Estimates, from a fitted model

Columns: ML-estimated band-gap energy [eV]; ML-estimated θ_D [K]; ML-estimated bulk modulus [GPa]
Ba₃B₀.₉₉Bi₁.₀₁S₆ is 2.11, 200, 35.7
Y₃InS₆ is 2.25, 290, 75
CaBi₂O₆ (P321) is 2.42, 320, 90
KGe₂H₃O₃ is 4.36, 290, 22.1
EuBiW₁.₉₂Mo₀.₀₈O₉ is 3.64, 310, 94
Pr₁.₉₄Gd₀.₀₆Ge₂O₇ is 4.84, 410, 128
Sr₃N₂ (strontium nitride) is 0.99, 290, 61
RbNbZnO₄ is 4.66, 280, 43.0